Surrogate-model predictions

## zinc blende ZnS in F-43m, No. 216, zinc-vacancy-assisted migration of zinc-site titanium, q = 0
surrogate r²SCAN results
migration barrier: 1.52 eV

## orthorhombic Si2N2O in Cmc21, No. 36, In_i migration, q = +3
estimated HSE06 results
migration barrier: 1.06 eV

## ZrN in Fm-3m, Ba migration by the vacancy mechanism, rock-salt, on N's site, paired with a vacancy of N
ML-estimated r²SCAN results
migration barrier: 3.68 eV

## La2O3 in P-3m1, Ag migration by the interstitial mechanism, hexagonal, charge 0
surrogate HSE06 results
migration barrier: 0.66 eV

## bulk 2H-MoS2 in P63/mmc, No. 194, O_i migration, q = -2
ML-estimated r²SCAN results
migration barrier: 1.51 eV

## monoclinic HfO2 in P21/c, No. 14, Fe_i migration, q = +1
surrogate r²SCAN results
migration barrier: 2.92 eV

## SiC in P63mc, Ca migration by the interstitial mechanism, 4H, charge +2
estimated r²SCAN results
migration barrier: 2.45 eV

## LaAlO3 in R-3c, Mn migration by the interstitial mechanism, rhombohedral, charge +3
estimated HSE06 results
migration barrier: 1.54 eV

## ZrSiO4 in I41/amd, Ta migration by the interstitial mechanism, zircon-type, charge +5
surrogate r²SCAN results
migration barrier: 1.57 eV

## zinc blende BAs in F-43m, No. 216, boron-vacancy-assisted migration of boron-site copper, q = +1
ML-predicted r²SCAN results
migration barrier: 3.11 eV

## bulk 2H-WSe2 in P63/mmc, No. 194, Sn_i migration, q = +2
estimated r²SCAN results
migration barrier: 1.56 eV

## rutile TiO2 in P42/mnm, No. 136, Ni_i migration, q = +1
surrogate r²SCAN results
migration barrier: 0.49 eV

## cuprite Cu2O in Pn-3m, No. 224, B_i migration, q = +3
estimated HSE06 results
migration barrier: 1.05 eV

## bixbyite Y2O3 in Ia-3, No. 206, yttrium-vacancy-assisted migration of yttrium-site strontium, q = -4
surrogate r²SCAN results
migration barrier: 2.64 eV

## LiTaO3 in R3c, In migration by the interstitial mechanism, rhombohedral, charge +1
ML-r²SCAN results
migration barrier: 1.07 eV

## monoclinic ZrO2 in P21/c, No. 14, Y_i migration, q = +3
surrogate r²SCAN results
migration barrier: 2.18 eV